These calculated values have been blurred a little, so none is exact.

The predicted energy with respect to the main interfacial site when replacing arsenic in the first atomic layer of GaAs for Bi in place of As at the interface of Al0.5Ga0.5As on GaAs(001) (1.56×10¹⁴ per cm²), using approximate DFT-HSE06, is 0.09 eV.
Next is B in place of Ga or In at the interface of In0.25Ga0.75As on GaAs(001) (1.56×10¹⁴ per cm²), where approximate DFT-r2SCAN puts the E(In site, bulk In0.25Ga0.75As) − E(main interface site) at about 0.0 eV.
We report the approximate DFT-r2SCAN GB segregation free energy for Ga in the Ti matrix (T = 750 K) as -0.54 eV.
Evaluating the segregation energy with respect to a bulk site for the Sn-on-Si substitution with 7 Ti and 2 Si neighbours in the film of the a-Ti0.50Si0.50-on-Si contact (site 11, sample 7) with approximate r2SCAN (VASP, relaxed) gives about 0.65 eV.
Here the dopant–vacancy binding energy (positive for a bound pair) for Va_Al-mediated Sn_Al diffusion in Al is given by approximate DFT-r2SCAN as 0.31 eV.
For the segregation energy normalized by the number of defects of a Σ7(123) grain boundary in Cu with S in hole 1, in a 2-fold cell, approximate DFT-r2SCAN yields about -0.6 eV.
For R32 Ni3Se2(10-11) on F-43m GaSb(110) (remark: this method failed a lab check: a barrier's change between two metals on one substrate), the approximate r2SCAN+rVV10 with HSE06 band edges Ec − EF at the interface is about 0.24 eV.
Approximate DFT-r2SCAN | a pair made of Se on a lattice site and Te on a lattice site (Se_Si–Te_Si) in Si | complex binding energy (Se_Si (q = 0) + Te_Si (q = 0) -> (Se_Si–Te_Si) (q = 0), energy cost of separating the pair) | 0.63 eV
For C in place of Ge at the interface of GaAs on Ge(001) (0.78×10¹⁴ per cm²), the band line-up shift (GaAs minus Ge) at the approximate DFT-r2SCAN level of theory is about 0.0 eV.
The predicted energy to transfer the dopant from the Al0.5Ga0.5As interior to the interface for Sc in place of Al or Ga at the interface of Al0.5Ga0.5As on GaAs(001) (0.78×10¹⁴ per cm²), using approximate DFT-r2SCAN, is about 0.06 eV.
When Va_Rh-mediated Ge_Rh diffusion in Rh is treated with approximate DFT-r2SCAN, the formation energy of a vacancy is about 1.80 eV.
Density functional theory with approximate HSE06 + spin-orbit coupling puts the conduction band lineup (second layer measured from the first layer) for the InP/In0.75Al0.1875Ga0.0625P heterojunction, (001) orientation, at the in-plane lattice constant of InP at about 0.38 eV.
According to approximate DFT-r2SCAN, the complex binding energy (Ge_Si (q = 0) + Si_C (q = +1) -> (Ge_Si–Si_C) (q = +1), energy cost of separating the pair) for a pair made of a Ge-for-Si substitution and a Si-on-C antisite defect (Ge_Si–Si_C) in 4H-SiC (#186) (remark: Ge_Si–Si_C(+1) can rearrange into a lower defect) equals 0.6 eV.
